Estimated by a model fitted to DFT

Crystal & Symmetry & Case & Method & Result \\
\hline
SnO2 & P42/mnm & Pt interstitial in the 0 charge state, rutile & estimated HSE06 & migration barrier 0.88 eV \\
SiC & - & Ti_Si–V_Si pair [0], 4H & surrogate HSE06 & diffusion barrier 5.79 eV \\
GaP & F-43m & Ga-site Ca with an adjacent Ga vacancy with charge -4, zinc-blende & estimated r2SCAN & migration barrier 2.23 eV \\
fluorite-type CoSi2 & - & substitutional Pd on the Si sublattice diffusing with a Si vacancy & surrogate r2SCAN & kinetic barrier to long-range diffusion 1.78 eV \\